# Estimates from a network trained on simulations for real and hypothetical materials

ML-r2SCAN+rVV10 run on FeOCl homobilayer (remark: this method failed a lab check) finished: W_sep = 0.222 J/m²
ML-r²SCAN run on tetragonal sodium thorium molybdenum oxide Na4ThMo4O16 [I4_1/a] finished: electron band mass = 5.5 m_e
ML-r²SCAN run on Co3Fe gate electrode on amorphous HfSiO4 (remark: a learned potential made the glass; this method failed a lab check) finished: EWF = 4.45 eV
ML-r2SCAN+rVV10 run on monoclinic sodium cadmium selenide Na2CdSe2 [C2/m], (001) slab finished: ionization potential = 4.63 eV
ML-r²SCAN run on rhombohedral Sr-Ta-Sn compound Sr3TaSn8 [R32], (0001) slab finished: E_vac − E_F = 3.48 eV
ML-r²SCAN run on orthorhombic yttrium manganese boride YMn2B6 [Immm], (121) slab finished: specific surface energy = 2.17 J/m²
an ML model of the study of adsorption in HSE06 (starting from r2SCAN+rVV10's structures) run on Ba2NiTiO6 [R3m], (10-11) surface finished: CO adsorption energy (HSE06) = -1.13 eV
ML-r2SCAN+rVV10 run on amorphous aluminum silicon boron oxide (Si/(Al+Si+B) = 0.44, B/(Al+Si+B) = 0.09) (remark: a learned potential made the glass) finished: Young's modulus of elasticity = 85 GPa
ML-r²SCAN run on hexagonal Rb-Pd-Hg compound RbPd3Hg2 [P6/mmm], (10-12) slab finished: specific surface energy = 0.77 J/m²
ML-r²SCAN run on orthorhombic Ru-In compound RuIn5 [Pmna] finished: compression modulus = 72 GPa
ML-r2SCAN+rVV10 run on amorphous Ti63Zr37 oxide (remark: a learned potential made the glass) finished: Young's modulus of elasticity = 130 GPa
ML-r2SCAN+rVV10 run on amorphous zirconium barium oxide (Ba/(Zr+Ba) = 0.35) (remark: a learned potential made the glass) finished: density = 5.30 g/cc
ML-r2SCAN+rVV10 with HSE06 band edges run on WMoS4 [Cmm2], interstitial Li (remark: further charges may be stable) finished: ε(+1/0) − E_v = 1.38 eV
ML-r²SCAN run on orthorhombic Ca2BN2F [Pnma], (100) slab, from the bulk band edges finished: ionization potential = 3.29 eV
ML-DFT-LDA run on tetragonal Ta-Hg compound TaHg3 [I4/mmm], (114) slab finished: E_vac − E_F = 4.57 eV
ML-RPBE run on Sr3Zn15Hg3BiRh4 [P4/m], (210) surface finished: E_ad of O using RPBE = -0.30 eV
ML-r²SCAN run on monoclinic Sr2CdTeO6 [C2/m] finished: compression modulus = 127 GPa
ML-r2SCAN+U+rVV10 run on rhombohedral Mn6InTeO14 [R-3m], absolute temperature 300 K finished: lattice thermal conductivity κ_pure of isotopically pure material = 9.0 W/(m K)
an ML model of the study of a defect (r2SCAN, against HSE06's band edges) run on monoclinic cesium bismuth antimonide CsBiSb [C2/m], nickel in an interstitial position (Ni_i) (remark: further charges may be stable) finished: energy of formation of the defect with the Fermi energy at the gap centre, in the growth limit that favours it = 1.47 eV
ML-r2SCAN and r2SCAN+rVV10 run on AgGaCl4 [Pna21] finished: static dielectric constant = 5.26
ML-r2SCAN+rVV10 run on triclinic yttrium rhodium chloride Y6RhCl10 [P-1] finished: electron band mass = 8.1 m_e
ML-r2SCAN with HSE06 band edges run on rhombohedral Na4In3AsS8 [R-3m], native sulfur interstitial (S_i), growth conditions most conducive to defect formation (remark: further charges may be stable) finished: defect formation energy at mid-gap = 1.17 eV
ML-HSE run on Sc2GeO5 [Amm2] finished: electronic contribution to the dielectric constant = 3.54
ML-r2SCAN+rVV10 run on InBr3 homobilayer (remark: this method failed a lab check) finished: W_sep = 0.176 J/m²